Estimated by a model fitted to DFT

We ran ML-r2SCAN on interstitial S diffusion in HfSiO4 (space group I41/amd) (zircon-type, charge 0) and found that its migration barrier is 0.49 eV.
We ran ML-HSE06 on Br migration by the interstitial mechanism in Sc2O3 (space group Ia-3) (bixbyite, charge -1) and found that its long-range migration barrier is 1.65 eV.